Neural-network predictions for materials that may not exist (not first-principles results):

fcc scandium, Mn in dilute solid solution; ML-r2SCAN meta-GGA; ΔH_sol (elemental solute reference) 0.22 eV
Mn (Im-3m), dilute Al solute; ML-r2SCAN meta-GGA; ΔH_sol (elemental solute reference) -0.74 eV